Properties predicted by machine learning for materials that may not exist

When Na2S(111) on polar orthorhombic ZrO2(110) is calculated with ML-r2SCAN+rVV10 with HSE06 band edges, the valence band discontinuity ΔE_v (positive if higher in Na2S) is 1.05 eV.

We ran ML-r2SCAN+rVV10 with HSE06 band edges on CaB2O4(101) on AlGa3N4(010) [wurtzite (11-20)] and found that its valence band discontinuity ΔE_v (positive if higher in CaB2O4) is -1.96 eV.

We ran an ML model of a dielectric-dependent hybrid with spin–orbit coupling on a BiAl0.25Lu0.75O3/K0.5Na0.5SbO3 heterostructure, coherently strained to (001)-oriented PbZrO3 (remark: this method failed a lab check) and found that its conduction band discontinuity ΔE_c (positive if higher in K0.5Na0.5SbO3) is -2.75 eV.

We ran ML-HSE06 on LuCuZnAs2 (lutetium copper zinc arsenide) in P3m1 and found that its predicted electronic band gap is 0.47 eV.

We ran ML-r2SCAN+rVV10 with HSE06 band edges on R-3m Bi(0001) on Fm-3m CaO(100) (remark: this method failed a lab check) and found that its barrier height Φ_Bn is 3.62 eV.

We ran ML-r²SCAN on a Ba2Li4SiP4(010) slab in Cc and found that its IP is 3.01 eV.

We ran ML-r2SCAN+rVV10 with HSE06 band edges on the Au(111)/ML WSSe (S side down) contact (remark: this method failed a lab check) and found that its barrier height Φ_Bn is 0.62 eV.

When a (0001)-oriented surface of La9Pb3P2 (lanthanum lead phosphide) in P-3m1 is calculated with ML-r²SCAN, the γ_surf is 0.73 J m⁻².

When a SiPF(10-10) slab in P3m1 is calculated with ML-r2SCAN+rVV10, the γ_surf is 0.50 J m⁻².

When Ba24RuBi7O48 (barium ruthenium bismuth oxide) in P-1 is calculated with ML-HSE06, the predicted electronic band gap is 1.92 eV.

When the (0001) surface of Ge16As5C12 in P63/mmc is calculated with ML-r2SCAN+rVV10, the work function Φ is 5.13 eV.

When Be5TeS4 in R3m is calculated with ML-r2SCAN+rVV10, the bulk modulus B_0 is 88 GPa.

We ran ML-r2SCAN+rVV10 with HSE06 band edges on a Ta(110)/fluorite-type BaF2(111) stack and found that its barrier height Φ_Bn is 2.36 eV.

When the Zn–Zr exchange defect in Zr3Zn3C (zirconium zinc carbide) in Fd-3m (charge: 0) is calculated with ML-r²SCAN, the site-exchange energy for two neighboring atoms is 3.27 eV.

We ran ML-r²SCAN on Ta2W2As in P4/nmm and found that its E_f is -0.19 eV per atom.

When crystalline HfTaN2 on amorphous HfSiO4 with 4.5 O/nm² between them is calculated with ML-r²SCAN (remark: a learned potential made the glass; this method failed a lab check), the effective workfunction Φ_eff is 4.54 eV.

When the palladium–vanadium anti-site defect pair in V-Pd compound V3Pd in Pm-3n (charge: 0) is calculated with ML-r²SCAN, the site-exchange energy for two neighboring atoms is 0.41 eV.

We ran ML-r²SCAN on amorphous La62Al19Si19 oxide (remark: a learned potential made the glass) and found that its predicted band gap E_g including band-tail states is 4.23 eV.

We ran ML-r2SCAN+rVV10 on an ordered InSb0.2P0.8(510) slab in Cmc2_1 and found that its IP is 5.22 eV.

When the (10-10) surface of Mg3Be2Ga3Rh3O14 in P-6m2 is calculated with ML-r²SCAN, the γ_surf is 1.69 J m⁻².

When SrCaSn(101) on top of VB2(10-11) is calculated with ML-r2SCAN+rVV10 (remark: this method failed a lab check), the interfacial work of separation is 1.79 J m⁻².

We ran ML-r²SCAN on a film of crystalline HfAlN2 on a-Al2O3 (remark: a learned potential made the glass; this method failed a lab check) and found that its effective workfunction Φ_eff is 3.44 eV.

When KLuS2(0001) on GaAs(100) is calculated with ML-r2SCAN+rVV10 with HSE06 band edges, the valence band discontinuity ΔE_v (positive if higher in KLuS2) is -0.36 eV.

When the (001) surface of Na6Pa2Sn4Se3S9 in P-1 (from the bulk band edges) is calculated with ML-HSE06, the IP is 4.59 eV.

We ran ML-r²SCAN on ScNi on AlGaN2(000-1) and found that its interfacial energy σ is -0.55 J m⁻².

We ran ML-r2SCAN+rVV10 on Mn5Sb2Te2 in Cmce (remark: without LO-TO splitting) and found that its highest phonon wavenumber at q = 0 (without LO–TO splitting) is 229 cm^-1.

When Ba diffusion via vacancies in BaWO4 (barium tungsten oxide) in I4_1/a (ion charge: 2, path: the easiest) is calculated with ML-HSE06 on a learned potential's paths, the migration barrier is 1.48 eV.

We ran ML-r²SCAN on V2La3Li14Ge3N14 in Pc and found that its bulk modulus B_0 is 99 GPa.

When the (10-10) surface of Zr2MnMo3 in P63/mmc is calculated with ML-r²SCAN, the work function Φ is 3.71 eV.

We ran ML-r²SCAN on a-Si0.6Al0.4OxNy (N/(N+O) = 0.17) (remark: a learned potential made the glass) and found that its energy of formation is -2.61 eV per atom.

We ran ML-r2SCAN+rVV10 on IrGe(101) on top of CuPN2(110) (remark: this method failed a lab check) and found that its interfacial work of separation is 2.19 J m⁻².

We ran ML-HSE06 with spin–orbit coupling on Al0.1875Ga0.8125P/In0.5Ga0.5As0.3125P0.6875 on GaAs(001) (remark: this method failed a lab check) and found that its valence band discontinuity ΔE_v (positive if higher in Al0.1875Ga0.8125P) is -0.16 eV.